1. Pt₂Cu₃Au₃ (No. 12): ML-r2SCAN reflectivity (450 nm) 56 %
2. CaLa2Cu2Al7 (R3m): ML-r2SCAN reflectivity (450 nm) 61 %